These notes report only estimates from a machine-learned model of what the named methods would give, not calculations or measurements. Some random noise has been added.

Next is a Cu dopant on a Ca site neighboring Li in an interstitial position (Cu_Ca–Liᵢ) in CaF₂ (Fm-3m), where ML-estimated HSE06 puts the binding energy (positive if they attract) (between neutral defects) at 6.93 eV.
Applied to the complex formed by a B interstitial and a Ni interstitial in zinc-blende Si0.5Ge0.5 (No. 216, atomically ordered alloy), ML-estimated HSE06 gives the pairing energy for neutral defects (positive = bound) as about 1.40 eV.
With ML-estimated r²SCAN+rVV10, the interfacial work of separation (both surfaces relaxed, impurity retained by the one that binds it more strongly) for Mo (110) deposited over 4.9e14 H atoms per square centimetre on Mo-terminated Mo₂B (001) (remark: this method has passed no lab check, and failed one on pairs that react) is about 5.1 J/m2.
When a film of Cr (110) on NbN (110) with O at 0.19 monolayer coverage at the interface (remark: not checked against measurements) is treated with ML-estimated r2SCAN, the relaxed interfacial work of separation is 2.95 J/m2.
If ML-estimated HSE06 is used for Br on Si's site next to Mn on Ge's site in zinc-blende SiGe (F-43m, an ordered alloy), the resulting binding energy of the complex (positive if bound) for neutral defects is 2.1 eV.
The entry for a defect pair of Al incorporated on the Zn sublattice and the Ta interstitial (Al(Zn)–Ta(i)) in wurtzite zinc(II) oxide (No. 186) records the ML-estimated HSE06 binding energy (positive if they attract) (between neutral defects) as -0.22 eV.
